In place of calculations or measurements, all entries below give a machine-learned model's estimate of what the named method would yield. Some random noise has been added.

For the arsenic–gold complex (As_Al–Au_Al) in aluminum nitride (AlN), the association energy for neutral pair from neutral constituents (energy cost of separating the pair) expected from ML-DFT-HSE06 is 4.45 eV.
ML-DFT-r2SCAN puts the interfacial work of separation for a layer of Nb(110) on a substrate of niobium monoxide-structured NbO(110) with 10.0 atoms/nm² of Ti sandwiched between them (remark: not checked against measurements) at 3.8 J/m².
We consider one Al atom in an interstitial position located at the Si(111)/CaGe2 boundary (remark: an idealized interface), for which the ML-DFT-r2SCAN bulk-to-interface transfer energy (dopant energy at the best interface site minus that in the semiconductor) is -0.46 eV.
The value we adopt for the ML-DFT-r2SCAN work of separation (relaxed, with the impurity staying on whichever surface gives the lower energy) of Cr(110) in contact with fluorite-structured SrF2(111) across an interface containing 0.89 ML of F (remark: not checked against measurements) is 0.3 J/m².
Question: For the complex formed by an interstitial chromium atom and a ruthenium substitutional on germanium in zincblende SiGe (ordered alloy), what is the association energy (energy cost of separating the pair) for neutral defects in ML-DFT-HSE06? Answer: 1.50 eV.
Within the ML-DFT-r2SCAN approximation, the work of separation (relaxed, with the impurity staying on whichever surface gives the lower energy) for Al3Sc(111) deposited over 4.2 atoms of S per square nanometre on TaN(001) (rock salt type) (remark: not checked against measurements) takes the value 0.2 J/m².
We consider Br on Si's site next to interstitial Zn in zinc-blende SiGe (F-43m, an ordered alloy), for which the ML-DFT-HSE06 pair binding energy for neutral pair from neutral constituents (positive if bound) is 2.39 eV.
Note on an interstitial fluorine atom adjacent to nickel replacing boron (F_i–Ni_B) in c-boron nitride: pairing energy (neutral pair from neutral constituents, > 0 is attractive) with ML-DFT-HSE06 is 1.9 eV.
The E_bind (isolated defects minus complex) for neutral pair from neutral constituents that ML-DFT-HSE06 assigns to a defect pair of a substitutional Be dopant and a substitutional Nb dopant in Si is 1.94 eV.
The binding energy (positive if they attract) (between neutral defects) obtained with ML-DFT-HSE06 for a substitutional As impurity at the Y site next to a substitutional Te impurity at the O site (As_Y–Te_O) in cubic Y2O3 (Ia-3) is 1.47 eV.
